ML estimates for possibly hypothetical materials (not first-principles results)

Ca₃LaSbPbI₂ [P1̄, triclinic] by ML-r2SCAN+rVV10 shifted to the HSE06 gap -> refractive index at 589 nm (along c) 3.39